Estimated by a model fitted to DFT

formula & space group & case & functional & remark & result \\
\hline
4H-SiC & P63mc & Ba on Si's site next to Mg on Si's site & surrogate HSE06 & shallow levels aren't counted & (0/+1) CTL above the VBM 0.37 eV \\
hexagonal La2O3 & P-3m1 & Na on La's site next to a vacancy of O & ML-estimated HSE06 & shallow levels aren't counted & (0/+2) CTL above the VBM 0.98 eV \\
monoclinic HfO2 & P21/c & Re on Hf's site next to Sr on Hf's site & surrogate HSE06 & shallow levels aren't counted & (−2/−1) CTL above the VBM 4.2 eV \\
AlN & - & Na_{Al}-Li_{Al} complex & ML-HSE06 & shallow levels aren't counted & (−4/−3) CTL above the VBM 3.34 eV \\
cubic C & Fd-3m, No. 227 & H_{i}-Ti_{C} complex & ML-estimated HSE06 & shallow levels aren't counted & (0/+1) CTL above the VBM 2.46 eV \\